Values estimated by a neural network for known or invented materials (not calculations).

[ML-DFT (r2SCAN)] PbZrO3 (Pbam): r2SCAN high-frequency relative permittivity = 5.63
[ML-r²SCAN+U and HSE06] Co(TiO)2(PO4)2 (P2_1/c): ε∞ = 3.64
[ML-DFT (r2SCAN)] Cs2Al2Si3O10 (Fdd2): ε∞ = 2.41
[ML-hybrid DFT (HSE06)] C18H16O3 (Cm): ε∞ = 2.86
[ML-r²SCAN+U and HSE06] SrCuO2 (P21/m): ε∞ = 4.23
[ML-DFT (r2SCAN)] RbF3 (Pm-3m): r2SCAN high-frequency relative permittivity = 2.30
[ML-DFT (r2SCAN)] LaCdInS4 (Imma): ε∞ = 6.28
[ML-hybrid DFT (HSE06)] MnInPaO6 (P312): ε∞ = 5.27
[ML-r²SCAN+U and HSE06] Sr2Ce3Fe6CoO15 (P-1): ε∞ = 5.35
[ML-hybrid DFT (HSE06)] K2HgSI2 (P1): ε∞ = 3.42
[ML-hybrid DFT (HSE06)] Sr5Nb2O10 (I4_1/a): ε∞ = 3.68
[ML-DFT (r2SCAN)] K8Al3In8Sb3P8 (I-42d): ε∞ = 9.6
[ML-DFT (r2SCAN)] Cu2InAlSe2S2 (C2): r2SCAN high-frequency relative permittivity = 7.65
[ML-DFT (r2SCAN)] Cs5Na6Cd3AuBr16 (Pm): r2SCAN high-frequency relative permittivity = 2.98
[ML-HSE06, on the structure from r²SCANh] SiSnPtO3 (P2/m): HSE06 electronic dielectric constant = 5.97
[ML-hybrid DFT (HSE06)] ZnGa2S4 (I-4): ε∞ = 5.24